Estimated by a model fitted to DFT

surrogate HSE06 predicts that a single Y atom replacing La in the first coordination shell of one Cl atom in place of a host O atom in hexagonal La2O3 has a binding energy (positive if they attract) (Fermi level at the conduction band's bottom) of 0.3 eV.

estimated HSE06 predicts that a complex of a Co_i interstitial and a Na_i interstitial in zinc-blende GaSb (remark: shallow levels aren't counted) has a transition level above valence band (+2/0) of 0.66 eV.